Values estimated by a neural network.

With ML-r2SCAN meta-GGA, we obtain for PrRu₂B₂ (space group Fddd, #70) (remark: 4f moments left out) a spin polarisation of current of -2 %.
Calculations on Ca₂LaS₃ (space group Immm, #71) with ML-r2SCAN meta-GGA yield an interband ε2 (1.5 eV) of 0.86.
Calculations on C₈H₉CuF₈N₄B (space group P4/nmm, #129) with ML-r2SCAN+rVV10 yield an elastic constant (C66) of 8.7 GPa.
Calculations on YHf₂Rh₂ (space group I4/mmm, #139) with ML-r2SCAN meta-GGA yield a wavelength (dip in reflectance) of 457 nm.